Estimates for ideal, clean interfaces

Formula, Functional, Remark, Result
Li (110)–TaN-terminated TaN (11−21) (ε-TaN type) interface, surrogate r2SCAN+rVV10, "this method has passed no lab check, and failed one on pairs that react", reversible work per unit area to separate the interface into two free surfaces 2.2 J/m^2
TiB2 (10-11) grown on Sn (101), surrogate r2SCAN+rVV10, -, work per unit area to separate the interface into two free surfaces 2 J/m^2
TlF (100) grown on CuRhO2 (10-14), surrogate r2SCAN+rVV10, -, work per unit area to separate the interface into two free surfaces 0.5 J/m^2
V (110)–rutile-structured RuO2 (101) interface, surrogate r2SCAN+rVV10, "this method has passed no lab check, and failed one on pairs that react", reversible work per unit area to separate the interface into two free surfaces 5.8 J/m^2
NaF (100) grown on SrMg2As2 (0001), surrogate r2SCAN+rVV10, -, work per unit area to separate the interface into two free surfaces 0.6 J/m^2
Fd-3m LaMg2(111) on Pnma LaGaO3(110), surrogate r2SCAN+rVV10, this method failed a lab check: work of separation, work per unit area to separate the interface into two free surfaces 2 J/m^2
P6/mmm HfB2(10-11) on I-42d AgGaSe2(101), surrogate r2SCAN+rVV10, this method failed a lab check: work of separation, work per unit area to separate the interface into two free surfaces 1.6 J/m^2
SbI3 (0001) grown on Sm2O2S (0001), surrogate r2SCAN+rVV10, -, work per unit area to separate the interface into two free surfaces 0.4 J/m^2
Fm-3m MgS(100) on C2/m ZnV2O6(001), surrogate r2SCAN+rVV10, -, work per unit area to separate the interface into two free surfaces 0.5 J/m^2
GaGeTe (0001) grown on LaCrO3 (110), surrogate r2SCAN+rVV10, -, work per unit area to separate the interface into two free surfaces 0.4 J/m^2
Rh (110) grown on SrTiO3 (110), surrogate r2SCAN+rVV10, this method failed a lab check: work of separation, work per unit area to separate the interface into two free surfaces 1.7 J/m^2
Ta2Se (001) grown on K2PtCl6 (111), surrogate r2SCAN+rVV10, this method failed a lab check: work of separation, work per unit area to separate the interface into two free surfaces 0.4 J/m^2